Estimated by a model fitted to DFT

Crystal  Theory  Remark  Work of separation W_sep [J/m^2]
Zr2Si(001) [I4/mcm] deposited on WSi2(001) [I4/mmm]  surrogate r2SCAN+rVV10  -  4.4
CoPt(001) [P4/mmm] deposited on Ir3Si4(100) [Pnma]  surrogate r2SCAN+rVV10  -  4.3
HoS(100) [Fm-3m] deposited on Au(100) [Fm-3m]  surrogate r2SCAN+rVV10  -  2
NbTe2(10-1) [C2/m] deposited on V6Si5(010) [Ibam]  surrogate r2SCAN+rVV10  -  1.4
P6/mmm YGa2(10-11) on P-3m1 Ti2O(10-10)  surrogate r2SCAN+rVV10  -  3.1
Im-3m Ta(110) on I4/mmm Ba4Sb2O(101)  surrogate r2SCAN+rVV10  this method failed a lab check: work of separation  1.4
Na(111) [Im-3m] deposited on 6H SiC(10-10)  surrogate r2SCAN+rVV10  this method failed a lab check: work of separation  1.9
Sr(001) on top of WB(110)  surrogate r2SCAN+rVV10  this method has passed no lab check, and failed one on pairs that react  1.9
Nb3Au(110) [Pm-3n] deposited on Pt(100) [Fm-3m]  surrogate r2SCAN+rVV10  -  6
Pm-3m YMg(100) on R-3m SrCN2(01-12)  surrogate r2SCAN+rVV10  this method failed a lab check: work of separation  1.1
Ta2C(10-10) [P-3m1] deposited on Ru(10-10) [P63/mmc]  surrogate r2SCAN+rVV10  -  6.5
RbLuO2(0001) [R-3m] deposited on PdSe2(001) [Pbca]  surrogate r2SCAN+rVV10  -  0.4